triclinic Te21H24O8S2 in P1, No. 1 by ML-HSE => predicted bandgap energy 1.1 eV
BePt4S5 in I-4m2, neutral Pt vacancy, Pt-rich by ML-r²SCAN => formation energy E_f 1.9 eV
RuZn3/aluminum antimonide (001) metal-semiconductor junction by ML-r2SCAN with HSE06 band edges (remark: this method failed a lab check) => E_c − E_F at the interface 0.9 eV
calcium hafnate/calcium stannate heterostructure, coherently strained to (001)-oriented SrSnO3 by an ML model of a dielectric-dependent hybrid+SOC (remark: this method failed a lab check) => CBO (CaSnO3 − CaHfO3) -2.4 eV
bilayer PdPS by ML-r2SCAN+rVV10 (remark: this method failed a lab check) => work of separation W_sep 0.44 J/m2
ruthenium/zinc oxide (000-1) metal-semiconductor junction by ML-r2SCAN with HSE06 band edges (remark: this method failed a lab check) => E_c − E_F at the interface 0.1 eV
amorphous Ta56Y44 oxide by ML-r2SCAN with HSE06's shift (remark: a learned potential made the glass; this method failed a lab check) => predicted Tauc gap 4.9 eV
potassium(110) on rutile-structured silica(110) by ML-r2SCAN+rVV10 (remark: this method failed a lab check) => W_sep 1.0 J/m2
rock-salt lithium fluoride (100)/tetragonal lead titanate (100) by ML-r2SCAN+rVV10 with HSE06 band edges => VBO (LiF − PbTiO3) -3.8 eV
monoclinic BaPt3Pd in Pc, No. 7 by an ML model of the bands' velocities (r2SCAN, with PBEsol's spin-orbit correction) => intraband plasma energy at the r2SCAN level 2.8 eV
NdZnGa3 in I-4m2, (112) surface by ML-r²SCAN => surface formation energy 0.8 J/m2
In0.1875Ga0.8125As0.5625P0.4375/Al0.6875Ga0.3125As0.25P0.75 heterostructure, coherently strained to (001)-oriented GaAs0.75P0.25 by ML-HSE06+SOC (remark: this method failed a lab check) => CBO (Al0.6875Ga0.3125As0.25P0.75 − In0.1875Ga0.8125As0.5625P0.4375) -0.2 eV
monoclinic Na2SnF6 in P21, No. 4 by ML-r²SCAN => static dielectric constant κ 5.4
AgV on amorphous HfSiO4 by ML-r²SCAN (remark: a learned potential made the glass; this method failed a lab check) => Φ_m,eff 4.1 eV
ZrRhIr in P63/mmc, Rh migration by the interstitial mechanism, path: the easiest by ML-r2SCAN on a learned potential's paths => E_mig 0.7 eV
Hf2MoAl3 in P63/mmc by ML-r²SCAN => K_0 144 GPa
Ba3Sr2V in Immm by ML-r²SCAN => K_0 11 GPa
hexagonal AgSn2SbSe4 in P-6m2, No. 187 by ML-r2SCAN+rVV10 => shear modulus of elasticity 17 GPa
monoclinic Ge2As2Te5 in Cm, No. 8, As vacancy by ML-r2SCAN with HSE06 band edges (remark: further charges may be stable) => transition level ε(0/−) measured from the VBM 0.0 eV
monoclinic LiScZrON2 in P21, No. 4 by ML-r2SCAN+rVV10 => shear modulus of elasticity 111 GPa
monoclinic Sr6SeS5 in C2/m, No. 12, substitutional Li on the Sr site by ML-HSE (remark: further charges may be stable) => transition level ε(0/−) measured from the VBM 0.5 eV
cubic Ge in Fd-3m, No. 227, substitutional Cr by ML-r2SCAN with HSE06 band edges (remark: further charges may be stable) => transition level ε(0/−) measured from the VBM 0.4 eV
monoclinic CuMgAlSe3 in Cm, No. 8, Cu vacancy, in the growth regime where the defect forms most readily by ML-r2SCAN+rVV10 with HSE06 band edges (remark: further charges may be stable) => defect formation energy with E_F halfway between the VBM and CBM -0.2 eV
(01-15)-oriented rhombohedral Ba2NiCu2 surface in R-3m, No. 166 by ML-r2SCAN+rVV10 => surface formation energy 0.6 J/m2